Within ML-r²SCAN shifted to the HSE06 gap, MgBiKF6 (P-31c, #163) is found to have an ordinary-ray index of refraction at a wavelength of 589 nm of 1.53.
Ag4IF3 (I-42m, #121) was studied in ML-r²SCAN+rVV10 shifted to the HSE06 gap, where its ordinary-ray index of refraction at a wavelength of 589 nm equals 2.17.
BaCaPF (R-3, #148) was studied in ML-r²SCAN shifted to the HSE06 gap, where its ordinary-ray index of refraction at a wavelength of 589 nm equals 2.66.
Mo2CaBaO8 (P-3m1, #164) was studied in ML-r²SCAN shifted to the HSE06 gap, where its ordinary-ray index of refraction at a wavelength of 589 nm equals 1.84.
GaMnBrO6 (P-31c, #163) was studied in ML-r²SCAN shifted to the HSE06 gap, where its ordinary-ray index of refraction at a wavelength of 589 nm equals 2.55.
NiZnCaF6 (P42nm, #102) was studied in ML-r²SCAN shifted to the HSE06 gap, where its ordinary-ray index of refraction at a wavelength of 589 nm equals 1.48.
Bi2Cs3Br9 (P63/mmc, #194) was studied in ML-r²SCAN+rVV10 shifted to the HSE06 gap, where its ordinary-ray index of refraction at a wavelength of 589 nm equals 2.14.
AuKO (I4/mmm, #139) was studied in ML-r²SCAN+rVV10 shifted to the HSE06 gap, where its ordinary-ray index of refraction at a wavelength of 589 nm equals 2.16.
LiKSCl6 (P312, #149) was studied in ML-r²SCAN shifted to the HSE06 gap + spin-orbit coupling, where its ordinary-ray index of refraction at a wavelength of 589 nm equals 2.15.
Within ML-r²SCAN+U shifted to the HSE06 gap, CrSr2O3F (P4/nmm, #129) is found to have an ordinary-ray index of refraction at a wavelength of 589 nm of 1.89.
Within ML-r²SCAN shifted to the HSE06 gap, K2Si2O5 (I4/m, #87) is found to have an ordinary-ray index of refraction at a wavelength of 589 nm of 1.53.
Within ML-r²SCAN shifted to the HSE06 gap, MgBeSn2Ge2As6 (I-4) is found to have an ordinary-ray index of refraction at a wavelength of 589 nm of 4.27.